Estimated by a model fitted to DFT

gallium nitride, diffusion of the Cl$_{N}$-V$_{N}$ complex, 3+ charge state
functional: surrogate DFT (r2SCAN)
migration barrier: 3.9 eV

Al2O3 [C2/m], C migration by the vacancy mechanism, θ-phase, on O's site, paired with a vacancy of O, charge +2
functional: ML-DFT (r2SCAN)
migration barrier: 2.81 eV

4H-silicon carbide, diffusion of interstitial titanium, neutral charge state
functional: ML-predicted hybrid DFT (HSE06)
migration barrier: 2.67 eV